Throughout this document, values are a machine-learned model's estimates of what the named functional would produce, not calculations or measurements. Some random noise has been added.

With exchange and correlation described by ML-estimated r2SCAN, the interfacial work of separation for Ta(110) on Pd2Si(10-11) (Fe2P structure) with a sheet density of 2.3e14 N atoms per cm² where the two meet (remark: not checked against measurements) is 2.71 J/m².
We consider the vacancy-dopant cluster Zn2MgV in Ge, for which the ML-estimated HSE06 vacancy-dopant cluster binding energy (amount by which the neutral cluster lies below all its isolated neutral parts) is about 3.4 eV.
With ML-estimated r2SCAN, the best-site segregation energy for the Te-on-Ge substitution sitting between the NiSi2 film and the Ge(110) surface (remark: an idealized interface) is about -1.3 eV.
Next is the B interstitial at the junction of VSi2 (CrSi2 type) and Ge(001) (remark: an idealized interface), where ML-estimated r2SCAN puts the interfacial dopant segregation energy at -3.4 eV.
We consider substitutional In located at the Si(111)/V3Ge (relaxed from COD 1538974) boundary (remark: an idealized interface), for which the ML-estimated r2SCAN interface segregation energy (referenced to the dopant inside the semiconductor, negative if the best interface site attracts it) is -1.2 eV.
This section concerns a single Mg atom replacing Si at the interface that Si(110) forms with Nb3Rh (remark: an idealized interface), whose segregation energy (final minus initial energy as the dopant leaves the semiconductor interior for the best interface site) in ML-estimated r2SCAN is -3.7 eV.
With ML-estimated HSE06, the pair binding energy for Sr at a site normally held by Ge adjacent to the Br_Ge substitutional defect in Ge (remark: all defects neutral) is about 3.5 eV.
[ML-estimated r2SCAN] The separation energy per unit area (after relaxation, impurity kept on the side that minimizes the energy) for a layer of CuPd(110) on a substrate of α-cristobalite-type SiO2(111) with 11.4 atoms of Ti per square nanometre sandwiched between them (remark: not checked against measurements) is 1.92 J/m2.
According to ML-estimated HSE06, the defect-pair binding energy (all species neutral, positive for attraction) for zinc-blende InP containing an interstitial Ru atom and the Hf interstitial as nearest neighbours equals 2.0 eV.
Note that the ML-estimated r2SCAN dopant segregation energy (positive if the dopant prefers the semiconductor interior to every interface site) for a single Sb atom replacing Si at an interface site in the Mo/Si(001) stack (remark: an idealized interface) is -0.5 eV.
For the interstitial detachment energy (cost of moving the added interstitial far from the cluster, all species neutral) of one Co atom in an interstitial position trapped by the vacancy-dopant cluster Mg4V in silicon, ML-estimated HSE06 yields about 2.5 eV.
With the ML-estimated HSE06 functional, the pair binding strength (energy by which the neutral pair lies below its separate neutral constituents) for Ge containing substitutional Nb and the Ag_i defect as nearest neighbours works out to 1.8 eV.
The ML-estimated HSE06 result for the capture energy (drop in energy on adding one neutral interstitial to the neutral cluster) of Ag at an interstitial site bound to the dopant-decorated vacancy SeV in Si (Fd-3m) is 4.20 eV.
In the case of the Ni3Ge (Cu3Au type)/Si(001) interface with a single Ag interstitial (remark: an idealized interface), the segregation energy (minimum dopant energy over interface sites minus its energy within the semiconductor) from ML-estimated r2SCAN is -1.15 eV.
